Ca3MnS4 (P2/c, monoclinic) by ML-DFT-r2SCAN → phonon free energy F_ph(100 K) 33 meV per atom
Sr3HoMo15Se17 (P63/m) by ML-DFT-r2SCAN → phonon free energy F_ph(100 K) 26 meV per atom